# Predictions of a model fitted to DFT for possibly hypothetical materials (not simulated directly)

Formula	Symmetry	Functional	Reflectance (450 nm) [%]
Sc4HfZnAl2	R-3m	ML-r²SCAN	52.1